Machine-learning estimates, not calculations

- baddeleyite-type hafnium oxide, Cuᵢ-P(Hf) associate: ML-HSE06 association energy (> 0 is attractive) for (P(Hf)-Cuᵢ)′′ from P(Hf)′ + Cuᵢ′ 2.1 eV
- C (Fd-3m), Be on C's site next to interstitial N: ML-predicted HSE06 (remark: shallow levels aren't counted) trap level Et − Ev (-1/-2) 5.08 eV
- CdTe (F-43m), Se migration by the vacancy mechanism, zinc-blende, on Te's site, paired with a vacancy of Te, charge +2: ML-predicted r2SCAN migration barrier 1.21 eV
- zircon-type hafnium silicate, Be(Hf)-B(Si) associate: estimated HSE06 association energy (> 0 is attractive) for (B(Si)-Be(Hf))′′ from B(Si)′ + Be(Hf)′ 0.28 eV
- 2H-tungsten diselenide (P6₃/mmc, no. 194), Si(W)-P(Se) associate: surrogate HSE06 association energy (> 0 is attractive) for neutral pair from neutral constituents 0.2 eV
- wurtzite GaN (P63mc), Hf on Ga's site next to O on N's site: ML-predicted HSE06 (remark: shallow levels aren't counted) trap level Et − Ev (+2/0) 3.06 eV
- monoclinic zirconia (P2₁/c, no. 14), Cu(Zr)-Ba(Zr) associate: ML-predicted HSE06 association energy (> 0 is attractive) for (Ba(Zr)-Cu(Zr))′ from Ba(Zr)× + Cu(Zr)′ 1.82 eV
- 4H-silicon carbide, Liᵢ-P(C) associate: estimated HSE06 (remark: shallow levels aren't counted) trap depth Ec − Et (+2/0) 0.63 eV
- wurtzite aluminum nitride (P6₃mc, no. 186), Zn(Al)-Zn(Al) associate: estimated HSE06 association energy (> 0 is attractive) for (Zn(Al)-Zn(Al))′ from Zn(Al)′ + Zn(Al)× 0.26 eV
- theta-alumina, Mg(Al)-Be(Al) associate: ML-HSE06 (remark: shallow levels aren't counted) trap level Et − Ev (+1/0) 0.33 eV
- La2O3 (P-3m1), Ta migration by the interstitial mechanism, hexagonal, charge +1: ML-predicted r2SCAN migration barrier 1.39 eV
- monoclinic gallium oxide, Oᵢ-W(Ga) associate: ML-predicted HSE06 association energy (> 0 is attractive) for (W(Ga)-Oᵢ)••• from W(Ga)••• + Oᵢ× 0.22 eV
- alpha-quartz silica, Cᵢ-Br(O) associate: surrogate HSE06 (remark: shallow levels aren't counted) trap level Et − Ev (+2/+1) 1.77 eV
- diamond-cubic germanium (Fd3̄m, no. 227), Br hopping between interstitial positions, +3 charge state: estimated HSE06 migration barrier 1.83 eV
- rutile germanium dioxide (P4₂/mnm, no. 136), C hopping between interstitial positions, -2 charge state: estimated r2SCAN migration barrier 1.56 eV
- 2H-tungsten disulfide (P6₃/mmc, no. 194), O(S)-Hf(W) associate: ML-HSE06 (remark: shallow levels aren't counted) trap level Et − Ev (-1/-2) 0.64 eV
- beta-Si3N4 (P63/m), Cd on Si's site next to Ge on Si's site: ML-predicted HSE06 (remark: shallow levels aren't counted) trap level Et − Ev (-2/-4) 5.41 eV
- romarchite (tin(II) oxide), indium on the tin site neighboring rhenium on the tin site: ML-estimated HSE06 association energy (> 0 is attractive) for (In(Sn)-Re(Sn))• from In(Sn)′ + Re(Sn)•• 0.53 eV
- tetragonal rutile tin dioxide, I(O)-Cl(O) associate: ML-HSE06 association energy (> 0 is attractive) for neutral pair from neutral constituents -0.05 eV
- zinc-blende ZnS (F4̄3m, no. 216), Sn hopping between interstitial positions, neutral: ML-predicted r2SCAN migration barrier 0.79 eV
- zircon (ZrSiO₄), Crᵢ-Al(Si) associate: ML-estimated HSE06 (remark: shallow levels aren't counted) trap level Et − Ev (-1/-2) 6.27 eV
- h-boron nitride, S(N)-Ca(B) associate: ML-HSE06 (remark: shallow levels aren't counted) trap level Et − Ev (+1/0) 1.4 eV
- YF3 (Pnma), Zr migration by the interstitial mechanism, orthorhombic, charge +4: ML-predicted r2SCAN migration barrier 2.34 eV
- c-boron arsenide, V(B)-Li(B) associate: ML-HSE06 association energy (> 0 is attractive) for (Li(B)-V(B))× from Li(B)× + V(B)× 1.54 eV